These calculated values have been blurred a little, so none is exact.

Estimated binding energy (positive if they attract) (between neutral defects) for an Y_Zr-Y_Hf pair in HfZrO4 (hafnium zirconium oxide) (Pc, alloy with ordered site occupancy) (approximate HSE06): 0.36 eV.
Approximate r2SCAN+rVV10 with HSE06 band edges electron barrier from the lower sheet into the upper for BiTeCl on MoS2: about -0.95 eV.
Note on the Td-MoTe2/MoTe2 monolayer junction: unrelaxed work of separation with approximate r2SCAN+rVV10 is about 0.75 J/m².
The segregation energy (from the interior of Si0.25Ge0.75) that approximate HSE06 assigns to substitutional Sb on Ge or Si sites at the Ge/Si0.25Ge0.75(001) interface (1.59·10¹⁴ at./cm²) (remark: the alloy is an ordered stand-in) is 0.01 eV.
For a system consisting of I41md TaAs(001) on P3121 GeO2(10-11) (remark: this method failed a lab check: a barrier's change between two metals on one substrate), the approximate r2SCAN+rVV10 with HSE06 band edges hole barrier is about 5.28 eV.
Approximate HSE06 + SOC puts the segregation energy from the bulk for the gallium dopant replacing silicon at film site 7, next to 7 Ti and 3 Si atoms, in sample 6 of an amorphous Ti0.50Si0.50 contact to silicon at -0.89 eV.
Applied to 1L-MoSi2N4/1L-BiTeI, approximate r2SCAN+rVV10 with HSE06 band edges gives the electron barrier from the lower sheet into the upper as about 1.28 eV.
The approximate r²SCAN number for the segregation energy (from the interior of Ge) of substitutional Be on Ge or Si sites at the Ge/Si(110) interface (1.59·10¹⁴ at./cm²) is about 0.1 eV.
For a Sc_Zr-Ca_Zr pair in monoclinic ZrO2 (remark: the host may rearrange around Ca_Zr–Sc_Zr(-1)), approximate r²SCAN gives the metastable transition level above valence band (-1/-2) as 0.81 eV.
Question: For Si on Y's site next to interstitial H in cubic Y2O3 (Ia-3), what is the metastable transition level below conduction band (+1/0) in approximate HSE06? Answer: about 2.9 eV.
The entry for Cu as an interstitial at the interface of InAs on GaSb(001) (1.33×10¹⁴ per cm²) records the approximate HSE06 segregation energy (from the interior of GaSb) as -0.1 eV.
